Estimates, from a fitted model

# ML-estimated polycrystalline bulk modulus [GPa]; ML-estimated modulus of rigidity [GPa]; ML-estimated formation enthalpy [eV/atom]
MnCu2Ga = 110, 42.7, -0.12
europium hafnate (Eu2Hf2O7) = 180, 93, -3.7
Na2Ce(PO4)2 = 63, 32.3, -2.9
Lu1 O3 Sm1 (Pnma, no. 62) = 160, 79, -3.8
Ag2 Bi2 Hf1 S8 Sr2 = 52, 26.0, -1.1
Na0.52Ni1.48O = 100, 46.4, -0.9
Ge1 Y1 Zn1 = 80, 54, -0.72
Fe2 O8 Sb1 Ta1 = 220, 98, -2.1
CrIO = 30, 23.3, -1.5
Fe2 O8 Tc3 = 150, 54, -1.6
S15 Sr6 Zn5 = 53, 26.2, -1.5
Na0.5Ca0.46Mg0.5Ti0.54Si2O6 (C2/c, no. 15) = 110, 60, -3.1
B1 Rh1 = 260, 111, -0.43
PdRu = 240, 105, 0.07
Ce1 Co1 Ga5 (P4/mmm, no. 123) = 100, 60, -0.47
Ga9 O5 Ta2 = 90, 42.6, -1.2